Approximate values from a learned model for materials that may not exist.

compound, space group, functional, ρ × λ (worst axis) [×10⁻¹⁶ Ω m²]
La2YSi3, Pc, ML-r²SCAN, 42.7
La6Pt2Au, "Immm, No. 71", ML-r²SCAN, 35.7
LaBi2Fe2, "I4/mmm, No. 139", ML-r²SCAN, 47.1
CaYCo3N4, "P-4m2, No. 115", ML-r²SCAN, 122
Sb2C2F, C2/c, ML-r²SCAN, 352
Zr2Ni3Pt3, "Pmmm, No. 47", ML-r²SCAN, 64
BaCo3Ge2, "C2/m, No. 12", ML-r²SCAN, 80
Ca2RhIn9, "P4/mmm, No. 123", ML-r²SCAN, 20.6
V16Cu8Si7Ni, P4mm, ML-r²SCAN, 50
ScNiRhB2C, I-4m2, ML-r²SCAN, 21.7
Y3Co7Sn2, "R-3m, No. 166", ML-r²SCAN, 34.6
La8InGa2, "Imm2, No. 44", ML-r²SCAN, 39.5
SrCa2InAu4, Immm, ML-r²SCAN, 22.2
Ta3Al2Ga2Co4N4, "P4/mmm, No. 123", ML-r²SCAN, 72
Ca6Ag5Sc, "Immm, No. 71", ML-r²SCAN, 23.6
PtRu6Zn5, Cmmm, ML-r²SCAN, 15.7